Within ML-DFT-HSE06, interstitial As in Ca2AlAsO6 [P21/c] (remark: further charges may be stable) is found to have a (-/0) acceptor level above the valence band of 4.07 eV.

Within ML-r2SCAN+rVV10, the (0001) facet of magnesium dichloride [R$\bar{3}$m, #166] is found to have an ionization potential (IP) of 8.40 eV.

melt-quenched amorphous 72Y$_{2}$O$_{3}$-28Lu$_{2}$O$_{3}$ (mol%) was studied in ML-r2SCAN with HSE06's shift (remark: a learned potential made the glass; this method failed a lab check), where its predicted Tauc bandgap E$_{g}$ equals 5.09 eV.

Within ML-HSE06 on a learned potential's paths, V$_{Ca}$ migration in Sr$_{2}$CaMg$_{3}$O$_{6}$ [Cmcm, #63] (ion charge: 2, path: the easiest) is found to have a barrier height for migration of 1.71 eV.

The (10$\bar{1}$2) facet of SrBe$_{2}$WN$_{4}$ [P31c, #159] was studied in ML-DFT-r2SCAN, where its ionization potential (IP) equals 4.19 eV.

The (10$\bar{1}$2) facet of V$_{2}$ZrN [P6$_{3}$/mmc, #194] was studied in ML-DFT-r2SCAN, where its work function Φ equals 3.69 eV.

Within ML-DFT-r2SCAN, ordered Mg$_{0.75}$Zn$_{0.25}$O [R$\bar{3}$m, #166] is found to have an electron band mass of 0.36 m0.

Within ML-DFT-HSE06, ZnAuF$_{7}$ [P3, #143] is found to have a predicted bandgap energy of 3.40 eV.